Task: estimate the ML-DFT-r2SCAN result for In3Pt4La2 [Cmce, orthorhombic].
Answer: interband ε2 (1 eV) 38.0

Task: estimate the ML-DFT-r2SCAN result for Ir4Au4Ba [P42/nmc, tetragonal].
Answer: interband ε2 (1 eV) 40.5